compound	space group	method	largest sphere-integrated spin magnetisation [μ_B]
plutonium diselenide (PuSe2)	P4/nmm	ML-DFT-r2SCAN	4.94
Co4GeGa5	P4/mmm	ML-DFT-r2SCAN	0.79